Calculated results with some random noise added

HfZrO4 (Pc), Zr-site vacancy (V_Zr), an ordered alloy / approximate HSE06 (remark: v_Zr can rearrange into a lower defect) / ε(2-/4-) − Ev: 1.37 eV
C (Fd-3m), C–Mg defect pair (C_i–Mg_C) / approximate HSE06 (remark: Mg_C–C_i(+2) has rearranged away from the named sites; Mg_C–C_i(+1) has rearranged away from the named sites) / ε(2+/+) − Ev: 2.39 eV
InGaZnO4 (P2/m), vacancy–Si defect pair (V_Zn–Si_Ga), an ordered alloy / approximate HSE06 (remark: the host may rearrange around Si_Ga–v_Zn(+2); a lower state of Si_Ga–v_Zn(+2) may be missing) / ε(2+/-) − Ev: 0.45 eV
corundum (Al2O3), Ge–F defect pair (Ge_Al–F_O) / approximate HSE06 (remark: some electrons of F_O–Ge_Al(-3) may be the host's own) / ε(0/3-) − Ev: 7.38 eV
baddeleyite-type HfO2, S–Lu defect pair (S_O–Lu_Hf) / approximate HSE06 (remark: the host may rearrange around Lu_Hf–S_O(+5); Lu_Hf–S_O(+5) may not be converged; a level of Lu_Hf–S_O may be missing) / ε(5+/3+) − Ev: 1.32 eV
α-quartz GeO2 (P3121), vacancy of Ge next to a vacancy of O / approximate HSE06 (remark: the host may rearrange around v_Ge–v_O(-4); v_Ge–v_O(-4) may not be converged; v_Ge–v_O can rearrange into a lower defect) / ε(2-/4-) − Ev: 5.48 eV
β-Ga2O3 (C2/m), C on O's site next to Hf on Ga's site / approximate HSE06 (remark: the host may rearrange around C_O–Hf_Ga(+3); the host may rearrange around C_O–Hf_Ga(+2)) / ε(3+/2+) − Ev: 2.37 eV
w-AlN, Ti–O defect pair (Ti_Al–O_N) / approximate HSE06 (remark: at or just beyond a band edge in HSE06) / ε(-/2-) − Ev: 5.04 eV